Estimates from a network trained on simulations for known or invented materials.

compound & symmetry & case & method & remark & result \\
\hline
monoclinic O$_{12}$Pr$_2$W$_3$ & No. 15 & - & ML-HSE06 & - & heat of formation -2.6 eV atom⁻¹ \\
amorphous Si-Al-Ge-B-O (cation ratio Si:Al:Ge:B = 46:25:15:14) & - & - & ML-r2SCAN+rVV10 & a learned potential made the glass & per-atom formation energy -2.7 eV atom⁻¹ \\
TaB$_2$(10$\bar{1}$2)/ZnF$_2$(110) contact & - & - & ML-r2SCAN+rVV10 with HSE06 band edges & this method failed a lab check & n-SBH 1.2 eV \\
cubic Cl$_6$K$_2$NaV & No. 225 & - & ML-r2SCAN+U+rVV10 & - & heat of formation -1.9 eV atom⁻¹ \\
orthorhombic CoFe$_8$O$_{13}$P & No. 20 & - & ML-HSEsol & - & estimated energy band gap 1.5 eV \\
GaAs/Al0.125Ga0.875As0.1875Sb0.8125 on InP(001) & - & - & ML-HSE06 with spin–orbit coupling & this method failed a lab check & conduction band lineup (Al$_{0.125}$Ga$_{0.875}$As$_{0.1875}$Sb$_{0.8125}$ measured from GaAs) 0.6 eV \\
Ca3La2N4 & Pnnm & Mg on Ca's site & ML-DD-RSH-CAM & further charges may be stable & (0/-1) CTL above the VBM 2.2 eV \\
monoclinic ordered Th$_5$Hf$_{2.5}$Zr$_{0.5}$O$_{16}$ & No. 3 & - & ML-DD-r2SCANH with spin-orbit coupling & - & estimated energy band gap 6.8 eV \\
monoclinic Cr$_3$Ga$_5$O$_{12}$ & No. 8 & - & ML-r2SCAN+U & - & hole mass 9 m_0 \\
tetragonal Ti$_4$YZr$_4$ (100) surface & No. 87 & - & ML-r2SCAN+rVV10 & - & γ$_{surf}$ 1.7 J/m² \\
Au(100) on top of InGaAs$_2$(100) [zincblende (110)] & - & - & ML-r2SCAN+rVV10 & this method failed a lab check & separation work 1.4 J/m² \\
Zr$_3$Al$_3$C$_5$(0001)/CaS(100) contact & - & - & ML-r2SCAN+rVV10 with HSE06 band edges & this method failed a lab check & n-SBH 0.4 eV \\